Estimates, from a fitted model

Columns: ML-estimated volume per atom [Å³]; ML-estimated characteristic Debye temperature [K]; ML-estimated hardness [HV]; ML-estimated highest phonon frequency [wavenumbers]
GeH3I, 20.2 137 100 1996
RbHoAs4O12, 14.89 345 490 976
MgPd3Te4, 22.4 207 240 235
phosphorus mononitride, 13.00 528 1100 961
YFeS3, 19.61 319 310 365
EuCuOS, 16.07 285 360 424
NaGaAs2S7, 23.9 221 140 464
In2Se2H2SO11, 12.75 300 290 1959
AgAlSnSe4, 26.1 199 250 355
C6K17O11N2I3, 22.4 226 120 1515
Sr2SiB2O7, 11.16 612 900 1243
Cs3P2Cl9 (P-3m1), 30.7 158 90 412
Ca0.98Mn0.87Mg0.1Zn0.0495Hg0.0005SiO4 (Pnma), 12.18 569 652 986
ReAsBr8O, 30.8 112 100 658
Li5Hf2VO2F14, 11.02 394 360 836
Te4OsAu, 25.5 185 240 194
Tl2SeI6, 38.1 104 57 179
Gd0.95Tb0.05Hg, 25.8 162 120 107
CdTeI (Fddd), 34.8 135 78 184
SmV2, 19.54 193 290 268
Ti2Ge2O7, 12.14 489 800 885
SiH10Se5, 16.54 173 100 2739
RbYZnSe3, 28.4 199 180 241
La2SN, 21.4 320 549 357